Compound  Space group  Theory  Result
ScOsGa4  Cmcm  ML-r²SCAN  bare plasma frequency ωpl 3.91 eV
Al₃Cd₃InCo₃S₁₆  P3m1  ML-r2SCAN+rVV10  bare plasma frequency ωpl 0.97 eV
LaMgCu2Ge2  P-3m1  ML-r²SCAN  bare plasma frequency ωpl 4.32 eV
TiGa3CuPt4Rh  Cm  ML-r²SCAN  bare plasma frequency ωpl 3.62 eV
LaCu₅Si₃  Cmcm  ML-r²SCAN  bare plasma frequency ωpl 3.84 eV
Li2In3Ni10Sb6Rh2  P-6m2  ML-r²SCAN  bare plasma frequency ωpl 3.61 eV
Fe₂Ir  Cmcm  ML-r2SCAN, from the Fermi surface  average unscreened plasma frequency 4.89 eV
Ba₇La₃  Amm2  ML-r²SCAN  bare plasma frequency ωpl 1.10 eV
NbAl₃Zn₆Ag₉Rh₅  C222  ML-r²SCAN  bare plasma frequency ωpl 3.95 eV
Mn₈Ga₁₈AsP₄  P4̄2₁m  ML-r2SCAN+rVV10  bare plasma frequency ωpl 1.76 eV
Ti4Fe6Si2GeAu  P4/mmm  ML-r²SCAN  bare plasma frequency ωpl 2.66 eV
Hf₉Ga₃B₃Sb₁₁  Im3̄m  ML-r²SCAN  bare plasma frequency ωpl 2.97 eV
HfZrCuAs  P2₁/m  ML-r²SCAN  bare plasma frequency ωpl 3.46 eV
Y2Al5Pd7Pt  P-1  ML-r²SCAN  bare plasma frequency ωpl 3.74 eV
MgIn₂AlSn₂  Ibam  ML-r²SCAN  bare plasma frequency ωpl 5.45 eV
Zn₂GaRh₃  P6₃/mmc  ML-r²SCAN  bare plasma frequency ωpl 4.97 eV
Ti2Nb3Ni2Mo9  Amm2  ML-r²SCAN  bare plasma frequency ωpl 3.76 eV
Ag8TeSe2  Cm  ML-r²SCAN  bare plasma frequency ωpl 1.35 eV
Mg₂Sc₄Sn₂Pd₃Pt₃  R3̄m  ML-r²SCAN  bare plasma frequency ωpl 3.51 eV
Cu2Ni2Ca3  C2/m  ML-r²SCAN  bare plasma frequency ωpl 3.65 eV
Na₂Ba₃Pd  Cmmm  ML-r²SCAN  bare plasma frequency ωpl 2.48 eV
Sc₂AgZn₆  P6/mmm  ML-r²SCAN  bare plasma frequency ωpl 4.91 eV
YNi2GeSi  P4/nmm  ML-r²SCAN  bare plasma frequency ωpl 4.89 eV
Ti₅NbIr₂  P4̄m2  ML-r²SCAN  bare plasma frequency ωpl 3.18 eV
LaRh₂SnGa₄  R3̄m  ML-r²SCAN  bare plasma frequency ωpl 4.34 eV
As₂TiAu  P1̄  ML-r²SCAN  bare plasma frequency ωpl 3.08 eV
Mo₆Os₂W₃O₂₇  P4̄  ML-r²SCAN  bare plasma frequency ωpl 1.69 eV
Hf6AgGe2  P-62m  ML-r²SCAN  bare plasma frequency ωpl 3.40 eV
Pd₂RhGe  P2₁/m  ML-r²SCAN  bare plasma frequency ωpl 3.94 eV
MgAl₄Sb₅  I4̄  ML-r²SCAN  bare plasma frequency ωpl 2.80 eV
Mg₈Hf₂Zn  C2/m  ML-r²SCAN  bare plasma frequency ωpl 3.41 eV
La2Ag3Al4Sn  P-4m2  ML-r²SCAN  bare plasma frequency ωpl 4.04 eV